Within ML-r²SCAN, La3Si4C2N2 in Immm is found to have an elastic constant (C12) of 79 GPa.